- Pt$_3$Ca gate on amorphous HfSiO$_4$, with 4.5 interfacial O atoms per nm²: ML-r²SCAN (remark: a learned potential made the glass; this method failed a lab check) gate electrode EWF 4.9 eV